Formula	Space group	Theory	E_form (SOC) [eV per atom]
Ba₃CaY₁₅Rh₃Au₁₄	P1	ML-r2SCAN	-0.82